ML-DFT-r2SCAN predicts that VAg₂₄Os₅Au₃₆ (space group Pnnm, orthorhombic) has an ε″ (interband, 1.5 eV) of 27.

ML-DFT-r2SCAN predicts that ScTiCuIn (space group F4̄3m, cubic) has an ε″ (interband, 1.5 eV) of 20.

ML-DFT-r2SCAN gives Ca₂HfNbAs₄ (space group P2/m, monoclinic) an ε″ (interband, 1.5 eV) of 13.

ML-DFT-r2SCAN predicts that Mg₂Cu₃Ge₂ (space group C2/m, monoclinic) has an ε″ (interband, 1.5 eV) of 26.

ML-DFT-r2SCAN predicts that LaRuB₃ (space group Cmmm, orthorhombic) has an ε″ (interband, 1.5 eV) of 20.

ML-DFT-r2SCAN gives NbVPd (space group Imma, orthorhombic) an ε″ (interband, 1.5 eV) of 39.

ML-DFT-r2SCAN gives SrCu₃ (space group R3̄m, rhombohedral) an ε″ (interband, 1.5 eV) of 11.

ML-DFT-r2SCAN predicts that Ta6Ti3Mn3Ga (space group I-4) has an ε″ (interband, 1.5 eV) of 34.

ML-DFT-r2SCAN predicts that LaPdSnAu (space group R3m, rhombohedral) has an ε″ (interband, 1.5 eV) of 14.

ML-DFT-r2SCAN predicts that ScThNiZn (space group P4mm, tetragonal) has an ε″ (interband, 1.5 eV) of 22.

ML-DFT-r2SCAN predicts that Ti₅SeZn₂ (space group I4/mmm, tetragonal) has an ε″ (interband, 1.5 eV) of 26.

ML-DFT-r2SCAN predicts that Hf₃Si₈Ni₂Pd₉Ru₆ (space group P4/mmm, tetragonal) has an ε″ (interband, 1.5 eV) of 27.

ML-DFT-r2SCAN predicts that Nb₆SnTe₁₈Mo₃ (space group R3̄m, rhombohedral) has an ε″ (interband, 1.5 eV) of 11.

ML-DFT-r2SCAN gives YNi₂Al₂Si (space group P6/mmm, hexagonal) an ε″ (interband, 1.5 eV) of 16.

ML-DFT-r2SCAN predicts that Cu₂Sb₃PdRh₂Au (space group P6₃mc, hexagonal) has an ε″ (interband, 1.5 eV) of 22.

ML-DFT-r2SCAN predicts that Sr₂LaYSi₄Ru₄ (space group Cm, monoclinic) has an ε″ (interband, 1.5 eV) of 16.

ML-r2SCAN+rVV10 predicts that Ba₂PdTi₃Sb₄ (space group P4̄m2, tetragonal) has an ε″ (interband, 1.5 eV) of 13.

ML-DFT-r2SCAN gives TbPtOs (space group Pnma, orthorhombic) an ε″ (interband, 1.5 eV) of 32.

ML-DFT-r2SCAN predicts that LaTi₈SnPt (space group P4/mmm, tetragonal) has an ε″ (interband, 1.5 eV) of 32.

ML-DFT-r2SCAN predicts that CaMgPt₂Al₂ (space group P3̄m1, trigonal) has an ε″ (interband, 1.5 eV) of 14.

ML-DFT-r2SCAN predicts that Ti4Al3Zn2IrRh2 (space group P4mm) has an ε″ (interband, 1.5 eV) of 34.

ML-DFT-r2SCAN predicts that Sc₃Mg₁₂Si (space group P2₁/m, monoclinic) has an ε″ (interband, 1.5 eV) of 30.

ML-DFT-r2SCAN predicts that La₆Hf₁₈Ga₂Ni₃Sn₁₈ (space group P3̄m1, trigonal) has an ε″ (interband, 1.5 eV) of 21.

ML-DFT-r2SCAN predicts that ZrRhGa₄ (space group Cmcm, orthorhombic) has an ε″ (interband, 1.5 eV) of 31.